Estimates, from a fitted model

Table. ML-estimated lattice constant a [Å].
cubic Co<sub>0.9</sub>Au<sub>0.1</sub> (#225): 7.63
Ba2VBiO6 (Fm-3m): 8.70
hexagonal Dy<sub>3</sub>Mg<sub>0.46</sub>Cd<sub>0.04</sub>SiS<sub>7</sub> (#173): 10.00
tetragonal Ce(GaIr)<sub>2</sub> (#129): 4.273
cubic FeTe<sub>1.14</sub>Se<sub>0.86</sub> (#205): 6.220
rhombohedral BiP (#160): 4.236
BaPbCl6 (P42/mmc): 8.71
cubic Ru<sub>3</sub>Pb (#223): 5.343